Surrogate-model predictions

## bulk 2H-WS2, Al occupying one W site and O at a site normally held by S on neighbouring sites
ML-predicted HSE06 results
remark: shallow levels aren't counted
transition level above valence band (-1/-2): 0.62 eV

## hexagonal La2O3, Be in place of one La atom next to a Sc atom occupying a La site
ML-predicted HSE06 results
binding energy of the -1 complex: 0.25 eV

## alpha-Al2O3, vacancy left by a missing Al atom with the Ni interstitial as its nearest neighbour
ML-predicted HSE06 results
binding energy (positive if they attract) (v_Al(0) + Ni_i(+2) → v_Al–Ni_i(+2)): 3.61 eV

## YF3, Sc interstitial with charge +3, orthorhombic
estimated r2SCAN results
migration barrier: 1.89 eV

## c-BN, In substituting for B directly beside Ge substituting for B
ML-HSE06 results
fixed-charge binding energy for Ge_B(+1) + In_B(0) → Ge_B–In_B(+1): -0.36 eV

## beta-Si3N4, nearest-neighbor pair of a Zn atom occupying a Si site and substitutional Sc on the Si sublattice
ML-predicted HSE06 results
neutral-state association energy: 0.69 eV

## polar orthorhombic HfO2, Ti on Hf's site next to interstitial Be
ML-HSE06 results
binding energy (positive if they attract) (Fermi level at mid-gap): 0.44 eV

## Y2O3, F on interstitial sites with charge +1, bixbyite
ML-predicted r2SCAN results
migration barrier: 2.17 eV

## zinc-blende InP [F-43m], F-on-P substitution in the first coordination shell of substitutional Sn on the In site
surrogate HSE06 results
binding energy with pair and constituents neutral: 0.82 eV

## monoclinic ZrO2, C_i interstitial beside sodium replacing a zirconium atom
ML-HSE06 results
binding energy (positive if they attract) (Fermi level at the conduction band's bottom): -0.83 eV

## diamond (C), complex of an iron atom occupying a carbon site and sulfur at a carbon site
ML-estimated HSE06 results
remark: shallow levels aren't counted
-1/-2 ionization level above the VBM: 4.94 eV

## zinc-blende BAs, interstitial Si in the +4 charge state
surrogate HSE06 results
migration barrier: 2.65 eV